These calculated values have been blurred a little, so none is exact

Calculations on a defect pair of Mg substituting for Si and Sc substituting for Si in 4H-silicon carbide with approximate HSE06 yield a binding energy E_b (positive = bound) for (Mg_Si-Sc_Si)[0] from Mg_Si[0] + Sc_Si[0] of -0.12 eV.
Calculations on an oxygen divacancy in baddeleyite (zirconia) with approximate HSE06 yield a binding energy E_b (positive = bound) for n-type limit, E_F = E_c of 0.05 eV.
With approximate HSE06, we obtain for Si on Hf's site next to interstitial H in monoclinic HfO2 (P21/c) a binding energy E_b (positive = bound) for (Si_Hf-Hᵢ)[−] from Si_Hf[0] + Hᵢ[−] of 2.08 eV.
Calculations on a defect pair of As substituting for Te and P substituting for Te in zinc-blende cadmium telluride with approximate HSE06 (remark: a lower state of As_Te–P_Te(+1) may be missing; the host may rearrange around P_Te(+1)) yield a binding energy E_b (positive = bound) for (As_Te-P_Te)[+] from As_Te[0] + P_Te[+] of 0.92 eV.
With approximate HSE06, we obtain for a defect pair of Ga substituting for Al and S substituting for N in wurtzite aluminum nitride (P6₃mc, no. 186) a binding energy E_b (positive = bound) for p-type limit, E_F = E_v of 0.35 eV.
Calculations on a defect pair of N substituting for S and a S monovacancy in molybdenite (molybdenum disulfide) (P6₃/mmc, no. 194) with approximate HSE06 yield a binding energy E_b (positive = bound) for (N_S-V_S)[−] from N_S[−] + V_S[0] of 1.26 eV.
Calculations on B on Ga's site next to a vacancy of N in wurtzite GaN (P63mc) with approximate HSE06 yield a binding energy E_b (positive = bound) for (B_Ga-V_N)[+] from B_Ga[0] + V_N[+] of 0.95 eV.
Calculations on a defect pair of C substituting for O and Y substituting for Al in α-alumina (R-3c, no. 167) with approximate HSE06 (remark: C_O–Y_Al(+4) may not be converged; the host may rearrange around C_O–Y_Al(+4); C_O(+4) may not be converged) yield a binding energy E_b (positive = bound) for (C_O-Y_Al)[4+] from C_O[4+] + Y_Al[0] of 1.45 eV.
Calculations on a defect pair of Mg substituting for Hf and Ti substituting for Hf in ordered Hf₀.₅Zr₀.₅O₂ (Pc, no. 7) (ordered alloy phase) with approximate HSE06 yield a binding energy E_b (positive = bound) for (Mg_Hf-Ti_Hf)[4−] from Mg_Hf[2−] + Ti_Hf[2−] of -0.89 eV.
With approximate HSE06, we obtain for a defect pair of C substituting for N and Hf substituting for Si in β-silicon nitride (P6₃/m, no. 176) (remark: some electrons of C_N–Hf_Si(-2) may be the host's own) a binding energy E_b (positive = bound) for (C_N-Hf_Si)[2−] from C_N[−] + Hf_Si[−] of -0.88 eV.
With approximate HSE06, we obtain for a defect pair of a substitutional P atom and a substitutional S atom in diamond cubic silicon (Fd-3m, no. 227) a binding energy E_b (positive = bound) for (P_Si-S_Si)[+] from P_Si[+] + S_Si[0] of 1.34 eV.
With approximate HSE06, we obtain for a defect pair of As substituting for Si and C substituting for O in quartz (silica) (P3₂21, no. 154) (remark: As_Si–C_O can rearrange into a lower defect) a binding energy E_b (positive = bound) for neutral defects of 3.75 eV.